Within ML-r²SCAN, the (001) surface of TiNi2Si2 (I4/mmm) is found to have a surface formation energy of 2.1 J/m2.

the GaCs2(100) surface (#140) was studied in ML-r²SCAN, where its workfunction equals 1.8 eV.

A neutral Nd vacancy (VNd) in Os4Nd3YSi12 (#44) (Nd-rich conditions) was studied in ML-r²SCAN, where its energy of formation equals 5.2 eV.

Ca3Ba3Li8Si4N12 (#1) was studied in ML-r²SCAN, where its shear modulus G equals 53 GPa.

Mn3SbO8 (#66) was studied in ML-HSE06, where its predicted band gap equals 1.6 eV.

Within ML-r²SCAN, RhPt3Ir4Zn4Mn4 (#10) is found to have a bulk elastic modulus of 208 GPa.

Within ML-r²SCAN, ZrNi5Pt2 (C2/m) is found to have a bulk elastic modulus of 208 GPa.

Within ML-HSE06 + SOC, the interface of Ga0.0625In0.9375As with AlAs, pseudomorphic on InAs(001) (remark: this method failed a lab check) is found to have a valence-band edge of In0.9375Ga0.0625As above that of AlAs of 0.2 eV.

The (111) surface of Sc2S3 (Fddd) was studied in ML-r²SCAN, where its S adsorption energy (r2SCAN) equals 0.1 eV.

The (010) surface of NaTlCaLu4O8 (P2/c) (from the bulk band edges) was studied in ML-r²SCAN, where its ionization energy equals 4.4 eV.

Y2BaTe3 (#71) was studied in ML-HSE06, where its predicted band gap equals 0.0 eV.

Within ML-r²SCAN, PbK2O2 (#15) is found to have a total (electronic + ionic) dielectric constant of 9.

Within ML-r2SCAN+rVV10 with HSE06 band edges, a cubic NbRuSb(110)/tetragonal ZrO2(001) junction is found to have a valence-band edge of NbRuSb above that of ZrO2 of 4.0 eV.

A Ba vacancy (VBa) in Ba3TiO6 (#161) (at the allowed chemical potentials that minimize its formation energy) was studied in ML-r2SCAN with HSE06 band edges (remark: further charges may be stable), where its E_form (E_F at midgap) equals 0.0 eV.

Within ML-r2SCAN+rVV10, Np2UNa2Se6 (#12) is found to have a m_h of 3.1 mₑ.

a-(HfO2)0.487(SiO2)0.301(ZrO2)0.176(La2O3)0.036 was studied in ML-r2SCAN+rVV10 (remark: a learned potential made the glass), where its formation energy relative to the pure elements equals -3.5 eV atom⁻¹.